crystal & symmetry & theory & remark & predicted electronic band gap [eV] \\
\hline
Rb9Be6Cu4F30 & R-3m & ML-hybrid DFT (HSE06) & - & 0.45 \\
La3NdS2Te4 & R-3m & ML-hybrid DFT (HSE06) & 4f levels left out & 1.49 \\
CsNiFeF6 & Imma & ML-hybrid DFT (HSE06) & - & 3.51 \\
Hg5Pd6S2Zn5 & P2_1/c & ML-hybrid DFT (HSE06) & - & 0.00 \\
CsF10K7Na2 & P-1 & ML-hybrid DFT (HSE06) & - & 7.90 \\
CuGa5S8 & F-43m & ML-DD-r2SCANH with spin-orbit coupling & - & 1.36 \\
BaO15Sr4Ti5 & P4/mmm & ML-hybrid DFT (HSE06) & - & 3.31 \\
Mg7O48PtV16 & P-1 & ML-GW (G0W0 from r2SCAN) & - & 2.06 \\
As2Lu2OTi2 & P2/c & ML-hybrid DFT (HSE06) & - & 0.00 \\
In3La3P6PoS18Se3 & C2/m & ML-hybrid DFT (HSE06) & - & 2.17 \\
Ca4Ga2HfO12Te & R-3m & ML-HSEsol & - & 4.35 \\
O4Sc2Zn & C2/c & ML-hybrid DFT (HSE06) & - & 5.17 \\